Surrogate-model predictions

estimated r2SCAN+rVV10 gives LaMg(110) deposited on La2Zr2O7(110) (remark: this method failed a lab check: work of separation) a work of separation of 1.2 J/m².
estimated r2SCAN+rVV10 predicts that HfW2(110) deposited on Pt(100) has a work of separation of 6.54 J/m².
estimated r2SCAN+rVV10 gives R32 Ni3Se2(10-11) on I-4 Zr3Te(100) a work of separation of 2.43 J/m².
estimated r2SCAN+rVV10 predicts that Pm-3m Ba3SnO(110) on Pm-3m NdCd(110) has a work of separation of 1.05 J/m².
estimated r2SCAN+rVV10 predicts that P63/mcm Hf5Ge3(10-10) on Pnma CsPbBr3(010) (remark: this method failed a lab check: work of separation) has a work of separation of 1.81 J/m².
estimated r2SCAN+rVV10 gives Ag(111) deposited on YbIn(111) a work of separation of 2.01 J/m².
estimated r2SCAN+rVV10 predicts that Ta2Se(001) deposited on Li3Sb(100) (remark: this method failed a lab check: work of separation) has a work of separation of 0.56 J/m².
estimated r2SCAN+rVV10 predicts that Cu(111) deposited on ZnTe(100) (remark: this method failed a lab check: work of separation) has a work of separation of 1.18 J/m².
estimated r2SCAN+rVV10 predicts that Ir(111) deposited on Nb2O5(100) (remark: this method failed a lab check: work of separation) has a work of separation of 1.69 J/m².
estimated r2SCAN+rVV10 predicts that Pnma IrGe(001) on I-42m Cu2HgSiTe4(110) (remark: this method failed a lab check: work of separation) has a work of separation of 1.29 J/m².
estimated r2SCAN+rVV10 gives LaCu2(0001) deposited on Nb2GaC(0001) a work of separation of 3.97 J/m².
estimated r2SCAN+rVV10 gives TmMg(100) deposited on HfSi(210) a work of separation of 2.65 J/m².
estimated r2SCAN+rVV10 predicts that WC(10-10) deposited on Ba3MgNb2O9(01-11) (remark: this method failed a lab check: work of separation) has a work of separation of 1.4 J/m².
estimated r2SCAN+rVV10 gives RbCaF3(110) deposited on Cs2P3(111) a work of separation of 0.43 J/m².
estimated r2SCAN+rVV10 predicts that ThN(111) deposited on Mo5Si3(101) has a work of separation of 3.5 J/m².
estimated r2SCAN+rVV10 predicts that Tc(0001) deposited on ZnGeAs2(110) (remark: this method failed a lab check: work of separation) has a work of separation of 2.59 J/m².